# Estimates from a network trained on simulations for materials that may not exist (not calculations)

| Crystal | Symmetry | Case | Method | Remark | Donor level (+1/0) above Ev [eV] |
|---|---|---|---|---|---|
| orthorhombic SnSr2 | #62 | Ni incorporated on the Sn sublattice (Ni_Sn) | ML-r²SCAN with HSE06 band edges | further charges may be stable | 0.1 |
| tetragonal Be7ZnO8 | #111 | antisite Zn on the Be sublattice (Zn_Be) | ML-r²SCAN with HSE06 band edges | further charges may be stable | 0.8 |
| orthorhombic LaV2O9Cl | #57 | interstitial H atom (H_i) | ML-DD-RSH-CAM | further charges may be stable | 2.0 |
| monoclinic Ca3O2P4 | #14 | P monovacancy (V_P) | ML-HSE06 | further charges may be stable | 1.6 |
| monoclinic CuNdS2 | #14 | Zr incorporated on the Nd sublattice (Zr_Nd) | ML-DD-RSH-CAM | further charges may be stable; 4f levels left out | 1.9 |
| orthorhombic GaBaF5 | #19 | Mg incorporated on the Ga sublattice (Mg_Ga) | ML-r²SCAN with HSE06 band edges | further charges may be stable | 1.7 |
| tetragonal CdMg4S5 | #119 | Al incorporated on the Mg sublattice (Al_Mg) | ML-r²SCAN with HSE06 band edges | further charges may be stable | 3.6 |
| tetragonal GdNbO4 (gadolinium niobate) | #141 | Fe incorporated on the Gd sublattice (Fe_Gd) | ML-HSE06 | further charges may be stable | 0.3 |
| rhombohedral DyRbO2 | #166 | N incorporated on the O sublattice (N_O) | ML-HSE06 | further charges may be stable; 4f levels left out | 1.3 |
| monoclinic Ga2Si2O7 | #14 | Mg incorporated on the Ga sublattice (Mg_Ga) | ML-r²SCAN with HSE06 band edges | further charges may be stable | 0.5 |
| Zn4TeSe3 | P-43m | interstitial Te | ML-HSE06 | further charges may be stable | 0.5 |
| rhombohedral SnCaF6 | #148 | Sb incorporated on the Sn sublattice (Sb_Sn) | ML-HSE06 | further charges may be stable | 5.8 |
| In2Ti2O7 | C2/m | Hf on O's site | ML-HSE06 | further charges may be stable | 4.0 |
| orthorhombic Bi2Te2S | #62 | F incorporated on the Te sublattice (F_Te) | ML-HSE06 | further charges may be stable | 0.9 |
| rhombohedral NpY3Tl3S8 | #166 | Ta incorporated on the Y sublattice (Ta_Y) | ML-DD-RSH-CAM | further charges may be stable | 1.6 |
| ScTaO4 | P2/c | Al on Sc's site | ML-r²SCAN with HSE06 band edges | further charges may be stable | 0.9 |